## CuSiTe in R-3m
ML-r2SCAN+rVV10 and r2SCAN results
maximum polar LO phonon wavenumber: 402 cm⁻¹

## Ca2PrSbO6 in P-1
ML-r2SCAN results
maximum polar LO phonon wavenumber: 709 cm⁻¹

## K3CAs3O in Pnma
ML-r2SCAN and r2SCAN+rVV10 results
maximum polar LO phonon wavenumber: 1490 cm⁻¹

## NdFeGe2O7 in P2_1/c
ML-r2SCAN+U and HSE06 results
maximum polar LO phonon wavenumber: 888 cm⁻¹

## ZnBe2S3 in Fdd2
ML-r2SCAN+rVV10 and r2SCAN results
maximum polar LO phonon wavenumber: 633 cm⁻¹

## Ba7Zr(BO3)6 in R-3
ML-r2SCAN results
maximum polar LO phonon wavenumber: 1325 cm⁻¹

## Sr2SiS4 in P2_1/c
ML-r2SCAN and r2SCAN+rVV10 results
maximum polar LO phonon wavenumber: 566 cm⁻¹

## NaMnO4 (sodium permanganate) in P2_1/c
ML-r2SCAN and HSE06 results
maximum polar LO phonon wavenumber: 1077 cm⁻¹